Properties predicted by machine learning (not simulated directly)

barium thioaluminate (BaAl2S4) (space group Fddd), V_{S} by ML-r2SCAN+rVV10 with HSE06 band edges (remark: further charges may be stable) → trap level Et − Ev (0/-) 4.18 eV